Surrogate-model predictions

- tetragonal SrTiO3 (space group I4/mcm, No. 140), complex formed by substitutional Si on the Ti site and an interstitial Na atom: ML-predicted HSE06 hybrid DFT pairing energy ((Si_Ti-Na_i)^+1 formed from Si_Ti^0 + Na_i^+1, > 0 is attractive) 0.08 eV